{"formula": "CuPdSb2(11-20)", "sg": "P-3m1, No. 164", "xc": "ML-r2SCAN", "adsorption energy of CO by r2SCAN [eV]": -0.7}
{"formula": "Ir2Sr(111)", "sg": "Fd-3m, No. 227", "xc": "ML-r2SCAN", "adsorption energy of CO by r2SCAN [eV]": -3.2}